| Crystal | Symmetry | System | Theory | Remark | Result |
|---|---|---|---|---|---|
| hexagonal ScNiAl intermetallic | P6̄2m | - | ML-r2SCAN | - | bulk elastic modulus 117 GPa |
| monoclinic Cu₂Ho₂Te₃S | C2 | substitutional Zr impurity at the Ho site (Zr(Ho)) | ML-r2SCAN+rVV10 with HSE06 band edges | further charges may be stable; 4f levels left out | transition level ε(0/1-) measured from the VBM 1.33 eV |